Surrogate-model predictions

When Fm-3m Co2FeAl(100) on Pnnm In4Se3(010) is calculated with surrogate r2SCAN+rVV10 (remark: this method failed a lab check: work of separation), the work of separation is 1.49 J/m².

When Ti3SiC2(0001) deposited on Ar(111) is calculated with surrogate r2SCAN+rVV10 (remark: this method failed a lab check: work of separation), the work of separation is 0.22 J/m².

We ran surrogate r2SCAN+rVV10 on Mg2Ge(110) deposited on Cu2GeS3(010) and found that its work of separation is 1.12 J/m².

When Be(0001) deposited on BaHCl(001) is calculated with surrogate r2SCAN+rVV10 (remark: this method failed a lab check: work of separation), the work of separation is 0.42 J/m².